Surrogate-model predictions

{"compound": "MgTi2O5 (001) (Cmcm)/ZrO2 (100) (P42/nmc) interface", "method": "ML-predicted r²SCAN+rVV10", "separation work [J/m²]": 1.9}